Estimates, from a fitted model

For each compound: ML-estimated hardness H [HV]; ML-estimated ΔH_f [eV atom⁻¹]; ML-estimated Debye temperature θ_D [K]; ML-estimated point of fusion [K]
HoCuO3 900 -2.33 420 1700
LiIn2RbTe4 120 -0.76 150 960
Zr2.2Ni2Sn0.8 (P42/mnm) 1100 -0.62 350 1700
Ti0.86Zr0.14C (Fm-3m) 3000 -0.97 870 3200
Ta3.1Bi0.9 460 -0.01 220 2100
Zr2.2Ni2Pb0.8 900 -0.52 300 1600
KRb0.97Cs0.03O 100 -1.25 210 890
Fe5GeB2 1100 -0.23 510 1600